Values estimated by a neural network for real and hypothetical materials (not calculations)

CaCe2ZnN4 in Cmcm by ML-DFT-r2SCAN -> hole effective mass 1.67 mₑ
monoclinic CeS2Br2 in #12 by ML-r2SCAN+rVV10 -> hole effective mass 6.3 mₑ
Li3Nb3Si2O13 in P-6 by ML-DFT-r2SCAN -> hole effective mass 5.3 mₑ
orthorhombic CsHoCdS3 in #25 by ML-r2SCAN+rVV10 -> hole effective mass 1.05 mₑ
triclinic Ba3LaNb3O12 in #2 by ML-DFT-r2SCAN -> hole effective mass 7.5 mₑ
tetragonal KSrAsS4 in #119 by ML-r2SCAN+rVV10 -> hole effective mass 1.30 mₑ
monoclinic Na2MgPtO4 in #13 by an ML model of a calculation of effective masses (r2SCAN on HSE06's structure, without spin-orbit coupling) -> average hole effective mass 2.64 mₑ
Er7In9O24 in R-3 by ML-DFT-r2SCAN -> hole effective mass 4.4 mₑ
orthorhombic Ac3BO6 in #36 by ML-DFT-r2SCAN -> hole effective mass 2.70 mₑ
monoclinic C16H10F4O2S2 in #15 by ML-r2SCAN+rVV10 -> hole effective mass 5.7 mₑ
Mg4O(VO4)2 in P21/c by ML-r2SCAN+U -> hole effective mass 11.6 mₑ
hexagonal Rb2CO3 in #194 by ML-DFT-r2SCAN -> hole effective mass 4.5 mₑ